# Output of a DFT surrogate for materials that may not exist

FeAgSnSeO3 (P-6m2, no. 187) by ML-r2SCAN+U -> hole eff. mass 1.17 m_e
stack with a mixed oxide of lithium (50%) and promethium (50%) between amorphous SiO2 and amorphous HfO2 by ML-r2SCAN meta-GGA (remark: a learned potential made the glass; this method failed a lab check; the HfO2 is largely crystalline) -> shift in threshold voltage -0.725 V
Ba3Sr4Dy2Zn4Se8S6 (Pm, no. 6) by ML-HSE06 hybrid DFT (remark: 4f levels left out) -> estimated VBM–CBM gap 2.31 eV
Ac2La4Mg3ZrB2O17 (Imm2) by ML-HSE06 hybrid DFT -> estimated VBM–CBM gap 4.98 eV
Bi2Cr5O18 (P1, no. 1) by ML-r2SCAN meta-GGA -> isotope-pure κph at T = 300 K, averaged over directions (BTE, r2SCAN) 0.68 W/(m K)
Hf6PtSr2 (P-62m, no. 189) by ML-r2SCAN meta-GGA -> modulus of elasticity in shear 34.2 GPa
amorphous La66Al23Ti5Si6 oxide by ML-r2SCAN meta-GGA (remark: a learned potential made the glass) -> formation energy per atom (ΔEf) -3.46 eV atom⁻¹
CuF3 (P2_1/c, no. 14), (11-1) face, from the bulk band edges by ML-HSE06 hybrid DFT -> ionization energy 11.25 eV
SbNO2Cl6 (Immm, no. 71) by ML-r2SCAN+rVV10 -> electron band mass 2.34 m_e
InAs2O2N3 (Cm, no. 8), (010) face by ML-r2SCAN meta-GGA -> ionization energy 5.73 eV
KH(110) on AgBr(100) by ML-r2SCAN+rVV10 with HSE06 band edges -> VBM of KH relative to AgBr -0.99 eV
a-S80Si16Ta4 by ML-r2SCAN meta-GGA (remark: a learned potential made the glass) -> low-frequency dielectric constant 5.19
AgYTe2 (I-42d, no. 122), (110) face by an ML model of the study of adsorption in HSE06+D4 (starting from r2SCAN's structures) -> ΔE_ads of H (HSE06-D4) 1.10 eV
Ta(110) coating on Ca-ended orthorhombic perovskite-structured CaTiO3(010) by ML-r2SCAN+rVV10 with HSE06 band edges -> electron barrier height 0.13 eV
amorphous Zr45Hf23La21Mg11 oxide by ML-r2SCAN+rVV10 (remark: a learned potential made the glass) -> formation energy per atom (E_form) -3.66 eV atom⁻¹
Ca4ZrN4 (P-1, no. 2) by ML-r2SCAN meta-GGA -> isotope-pure κph at T = 300 K, averaged over directions (BTE, r2SCAN) 5.7 W/(m K)
Na2Se (P6_3/mmc, no. 194) by ML-HSE06+D3 -> estimated VBM–CBM gap 2.56 eV
a-Nb0.73In0.15Ge0.12O2.29 by ML-r2SCAN with HSE06's shift (remark: a learned potential made the glass; this method failed a lab check) -> estimated Tauc-plot optical bandgap 4.20 eV
MnAl (P4/nmm), (001) surface by an ML model of the study of adsorption in HSE06 (starting from r2SCAN's structures) -> ΔE_ads(CO) at the HSE06 level -1.06 eV
a-Ge25S36Se39 by ML-r2SCAN+rVV10 (remark: a learned potential made the glass) -> formation energy per atom (E_form) -0.17 eV atom⁻¹
a-C0.49Si0.31B0.17N0.03 (2.914 g/cc) by ML-r2SCAN+rVV10 (remark: a learned potential made the glass) -> formation energy per atom (E_form) 0.18 eV atom⁻¹
TmScRh2Te2 (I-42d, no. 122), temperature: 300 by ML-r2SCAN+rVV10 -> isotope-pure κph at T = 300 K, averaged over directions (BTE, r2SCAN) 6.2 W/(m K)
MnFe3Pt8Rh4 (P4mm, no. 99) by ML-r2SCAN meta-GGA -> modulus of elasticity in shear 103 GPa
a-Hf0.79La0.12Y0.09OxNy (N/(N+O) = 0.24) by ML-r2SCAN+rVV10 (remark: a learned potential made the glass) -> Young modulus 138 GPa
Sc4PHf3 (P3m1, no. 156) by ML-PBEsol+SOC -> electron-phonon resistivity at 300 K 132 micro-ohm cm
Rb3MgS4 (I-42m, no. 121), (102) face by ML-r2SCAN+rVV10 -> surface energy γ 0.29 J/m2
Mg in Ni at 900 K by ML-r2SCAN meta-GGA -> Gibbs energy of GB segregation -0.55 eV
RbUNbO6 (Imma) by ML-r2SCAN+rVV10 -> estimated VBM–CBM gap 2.09 eV
Ag5InF8 (C2/m), neutral In vacancy, In-rich by ML-r2SCAN meta-GGA -> E_f 7.85 eV
monolayer PbI2 on NiSi2(111) by ML-r2SCAN+rVV10 with HSE06 band edges (remark: this method failed a lab check) -> electron barrier height 0.23 eV
Sc8Zn4Co2Ni3Bi4Pd3 (R3m) by ML-r2SCAN+rVV10 -> estimated VBM–CBM gap 0.00 eV
RbNa2AsS4 (I-42m, no. 121) by ML-r2SCAN and r2SCAN+rVV10 -> high-frequency dielectric constant ε∞ 3.71